Estimated by a model fitted to DFT

Task: estimate the ML-estimated r²SCAN+rVV10 result for the Ta₂Ni (110)/P (010) interface (remark: this method failed a lab check: work of separation).
Answer: work of separation per unit area 3.71 J m⁻²

Task: estimate the ML-estimated r²SCAN+rVV10 result for the cubic TaN (100)/YNi₂ (111) interface.
Answer: work of separation per unit area 2.52 J m⁻²